Calculated results with some random noise added

Q: What does approximate DFT-HSE06 give for the complex formed by hafnium-site niobium and an oxygen self-interstitial in monoclinic HfO$_{2}$ in P2$_{1}$/c (remark: the host may rearrange around Nb_Hf–O_i(-3))?
A: The binding energy (positive if they attract) (Nb_Hf(-1) + O_i(-2) → Nb_Hf–O_i(-3)) is -0.13 eV.

Q: What does approximate DFT-HSE06 give for the complex formed by nitrogen-site oxygen and an aluminum vacancy defect in w-AlN (remark: v_Al can rearrange into a lower defect)?
A: The binding energy (positive if they attract) (O_N(+1) + v_Al(-3) → O_N–v_Al(-2)) is 3.42 eV.

Task: estimate the approximate DFT-HSE06 result for the complex formed by gallium-site aluminum and gallium-site lithium in β-Ga$_{2}$O$_{3}$.
Answer: binding energy (positive if they attract) (between neutral defects) -0.3 eV

Task: estimate the approximate DFT-HSE06 result for the complex formed by silicon-site magnesium and a lithium interstitial defect in alpha-quartz SiO$_{2}$ in P3$_{2}$21 (remark: the host may rearrange around Mg_Si(0)).
Answer: binding energy (positive if they attract) (Mg_Si(0) + Li_i(+1) → Mg_Si–Li_i(+1)) 1.16 eV